Estimated by a model fitted to DFT

Formula; Space group; System; Theory; Energy released by the reaction Si_Ga(+1) + Ta_Ga(+2) → Si_Ga–Ta_Ga(+3) [eV]
CuAu-I ordered InGaAs2; P-4m2; 1NN complex of the Ta-on-Ga substitution with substitutional Si on the Ga site, an ordered alloy; ML-estimated HSE06; -0.54